Estimates for ideal, clean interfaces

Compound, Method, Remark, Ideal work of separation (W_sep) [J/m2]
Fd-3m Ge(111) on P-62m CaAgAs(0001), estimated r²SCAN+rVV10, -, 1.12
Pm-3m BaMoO3(100) on Pm-3m SrTiO3(100), estimated r²SCAN+rVV10, this method failed a lab check: work of separation, 2.89
Fm-3m YSe(100) on Fm-3m MgO(100), estimated r²SCAN+rVV10, this method failed a lab check: work of separation, 0.4
hexagonal hafnium diboride (0001)/hexagonal Zr5Si3(0001) interface, estimated r²SCAN+rVV10, -, 4.72